Predictions of a model fitted to DFT:

Li4WO5 (I4, no. 79) by ML-r²SCAN => ε_elec from r2SCAN 3.74
Ba2Ge11O24 (P1, no. 1) by ML-HSE06, on the structure from r2SCAN+rVV10 => ε∞ (HSE06) 3.09
Ba4GaSbO8 (Cmmm, no. 65) by ML-r²SCAN => electronic part of the relative permittivity (εel) 4.01
CrSnNbO6 (Pbcn, no. 60) by ML-r2SCAN+U and HSE06 => electronic part of the relative permittivity (εel) 4.88
RbNdTe2 (R-3m, no. 166) by ML-r2SCAN and r2SCAN+rVV10 => electronic part of the relative permittivity (εel) 5.90
Mg3Sn8CN2F24 (P1, no. 1) by ML-r2SCANh => electronic part of the relative permittivity (εel) 2.64
Cs2BaW2O8 (C2/c, no. 15) by ML-r2SCAN+U => electronic part of the relative permittivity (εel) 2.87
ZrTi7Ni16O32 (P42/mbc) by ML-r²SCAN => ε_elec from r2SCAN 5.76
Cs2ZnTe2 (Ibam) by ML-r2SCAN+rVV10 and HSE06 => electronic part of the relative permittivity (εel) 4.45
MgAl2SiN4 (I-42m, no. 121) by ML-r²SCAN => ε_elec from r2SCAN 4.21
CuMg31O32 (P4/mmm) by ML-HSEsol => electronic part of the relative permittivity (εel) 2.97
KTmTe2 (R-3m) by ML-r2SCAN and r2SCAN+rVV10 => electronic part of the relative permittivity (εel) 5.94